SrCuMg<sub>30</sub>O<sub>32</sub> (space group P4/mmm) by ML-HSE06 hybrid DFT => electronic permittivity 3.01
Ag<sub>2</sub>GaAlO<sub>4</sub> (space group P-3m1), hafnium dopant on an aluminum site by ML-HSE06 hybrid DFT (remark: further charges may be stable) => transition level above valence band (+1/0) 2.42 eV
amorphous Mg<sub>0.53</sub>Sn<sub>0.33</sub>W<sub>0.14</sub>O<sub>1.61</sub> by ML-r2SCAN meta-GGA (remark: a learned potential made the glass) => static dielectric constant 13.3
Lu5GaS9 (space group P-1), N on S's site by ML-r²SCAN with HSE06 band edges (remark: further charges may be stable) => transition level above valence band (+1/0) 0.31 eV
InSiSe<sub>3</sub> (space group P-31m), In/Si site exchange, charge: 0 by ML-r²SCAN+rVV10 => energy to exchange two nearby atoms 2.56 eV
amorphous Al<sub>0.53</sub>La<sub>0.37</sub>Sc<sub>0.1</sub>O<sub>1.5</sub> by ML-HSE06 hybrid DFT (remark: a learned potential made the glass) => predicted gap with tail states 5.22 eV
amorphous Ta<sub>0.58</sub>Y<sub>0.26</sub>Al<sub>0.16</sub>O<sub>2.08</sub> by ML-r²SCAN+rVV10 (remark: a learned potential made the glass) => Young's modulus 103 GPa
HfNbCo (space group C2/m) by ML-r2SCAN meta-GGA => plasma frequency 2.93 eV